## BaPb₃Ti₄O₁₂ in Im-3, No. 204
ML-r2SCANh results
remark: without LO-TO splitting
top optical phonon: 731 cm-1

## Ba₂Ge in Pnma, No. 62
ML-r2SCAN meta-GGA results
mean lattice thermal conductivity with one isotope of each element at 300 K by the Boltzmann equation in r2SCAN: 0.79 W/(m K)

## HfCl₂(10-1) surface in C2/m, No. 12
ML-r2SCAN meta-GGA results
surface energy: 0.13 J/m2

## MgAl₃SiN₅(120) surface in Pmn2₁, No. 31
ML-r2SCAN meta-GGA results
surface energy: 2.24 J/m2

## BeTc₆Al₅ in Cmmm, No. 65
ML-r2SCAN, quasi-harmonic to first order results
mean linear thermal expansion at 300 K by r2SCAN: 7.7 10⁻⁶/K

## R-3m RbLaSe2(0001) on C2/c SnNb2O6(100)
ML-r2SCAN+rVV10 results
remark: this method failed a lab check
work of separation: 0.52 J/m²

## AgBO₂ in Ibca, No. 73
ML-HSE06 hybrid DFT results
predicted band gap: 2.92 eV

## amorphous Si94Ni6 oxide
ML-r2SCAN+rVV10 results
remark: a learned potential made the glass
Young's modulus: 68 GPa

## Ba₆Sb₂Al₁₂O₂₇ in R3, No. 146
ML-r2SCAN meta-GGA results
mean electron mass: 1.61 m_e

## Bi₃ScTi₃O₁₂ in P6₃/m, No. 176
ML-r2SCAN meta-GGA results
hole mass: 2.71 m_e

## Al0.125Ga0.875As/GaAs0.8125P0.1875 on AlAs(001)
ML-HSE06 + SOC results
remark: this method failed a lab check
electron barrier from the first layer into the second: 0.03 eV

## TiOs on 3C-SiC(001)
ML-r2SCAN meta-GGA results
interface energy: 1.93 J/m²

## PdTe (2L)
ML-r2SCAN+rVV10 results
remark: this method failed a lab check
work of separation: 0.761 J/m²

## Ba₂CaY₂Lu₄N₉(10-13) surface in P-3m1, No. 164
ML-r2SCAN meta-GGA results
surface energy: 0.89 J/m2

## IrO₂(110)/monolayer MoSi₂N₄ contact
ML-r2SCAN+rVV10 results
unrelaxed work of separation: 0.51 J/m²

## Y6IrI10 in P-1
ML-DD-r2SCANH with spin-orbit coupling results
predicted band gap: 1.02 eV